Crystal & Theory & Remark & Electron barrier [eV] \\
\hline
InGaAs$_{2}$(110)/VCoSi interface & ML-r2SCAN with HSE06 band edges & this method failed a lab check & -0.16 \\
3C-SiC(110)/NiSi$_{2}$ interface & ML-r2SCAN with HSE06 band edges & this method failed a lab check & 0.46 \\